Surrogate-model predictions

[ML-r2SCAN+rVV10] NaBiO₃(0001) with a Co₂MnAl(100) overlayer (remark: this method failed a lab check: work of separation): work of separation = 4.3 J/m²
[ML-r2SCAN+rVV10] Fm-3m Ba2MgWO6(100) on P-4m2 InGaAs2(001) [zincblende (100)]: work of separation = 1.5 J/m²
[ML-r2SCAN+rVV10] Si(100) with a TiSi₂(001) (Cmcm) overlayer (remark: this method failed a lab check: work of separation): work of separation = 1.9 J/m²
[ML-r2SCAN+rVV10] Pbcn Mo2C(010) on P63/mmc NiAs(10-10): work of separation = 2.9 J/m²